Surrogate-model predictions

crystal, method, remark, work of separation [J m-2]
orthorhombic YGe(111)/orthorhombic Ca3AsN(100), ML-estimated r2SCAN+rVV10, this method failed a lab check: work of separation, 1
R3c BiAlO3(11-20) on P42/mnm CoF2(100), ML-estimated r2SCAN+rVV10, -, 1.87
orthorhombic CrB4(101)/cubic YN(100), ML-estimated r2SCAN+rVV10, this method failed a lab check: work of separation, 1.66
cubic LuRh2(100)/hexagonal MnAs(10-10), ML-estimated r2SCAN+rVV10, -, 2.7
P-62m Pt2Ge(11-21) on R-3 CaPdF6(01-12), ML-estimated r2SCAN+rVV10, this method failed a lab check: work of separation, 0.86
Nb(110)/Ca-terminated orthorhombic perovskite-structured CaSnO3(010) stack, ML-estimated r2SCAN+rVV10, this method failed a lab check: a work of adhesion's change between two substrates, 1.66
Fm-3m Cu(110) on P-3m1 TiS2(0001), ML-estimated r2SCAN+rVV10, this method failed a lab check: work of separation, 1.65
cubic Ag(111)/tetragonal Zr5Te4(110), ML-estimated r2SCAN+rVV10, -, 1.21
P4/mbm YB4(001) on P42/mnm TaO2(110), ML-estimated r2SCAN+rVV10, -, 2.08
Fm-3m ZrB12(100) on Fm-3m LaN(100), ML-estimated r2SCAN+rVV10, this method failed a lab check: work of separation, 3.49
hexagonal Ru(10-10)/TaN(10-10) (P-6m2), ML-estimated r2SCAN+rVV10, -, 3.27
cubic CoGa(110)/tetragonal ZrAl3(101), ML-estimated r2SCAN+rVV10, -, 3.06
tetragonal CoF2(101)/trigonal MgI2(0001), ML-estimated r2SCAN+rVV10, -, 0.26
hexagonal Ta2AlC(0001)/rhombohedral Sr3P2O8(01-12), ML-estimated r2SCAN+rVV10, this method failed a lab check: work of separation, 1.15
orthorhombic ThS2(100)/SiC(100) (F-43m), ML-estimated r2SCAN+rVV10, -, 3.18
cubic ZnS(110)/cubic ErAuSn(110), ML-estimated r2SCAN+rVV10, -, 1.23